Output of a DFT surrogate for real and hypothetical materials (not first-principles results)

Within ML-r2SCAN+rVV10 with HSE06 band edges, the PtTe2/monolayer PbI2 contact (remark: this method failed a lab check) is found to have an n-SBH of 0.13 eV.
the Cd(0001)/monolayer SnSe2 contact was studied in ML-r2SCAN+rVV10 with HSE06 band edges (remark: this method failed a lab check), where its n-SBH equals 0.02 eV.